| Formula | Method | Result |
|---|---|---|
| junction between In₀.₅₆₂₅Ga₀.₄₃₇₅As₀.₈₁₂₅P₀.₁₈₇₅ and In₀.₂₅Al₀.₁₂₅Ga₀.₆₂₅As, coherently strained to (001)-oriented GaAs | ML-HSE06+SOC | estimated band gap of In₀.₅₆₂₅Ga₀.₄₃₇₅As₀.₈₁₂₅P₀.₁₈₇₅ 0.89 eV |
| Al0.6875Ga0.3125Sb/In0.125Al0.875Sb on AlAs0.125Sb0.875(001) | ML-HSE06+SOC | estimated band gap of Al₀.₆₈₇₅Ga₀.₃₁₂₅Sb 1.34 eV |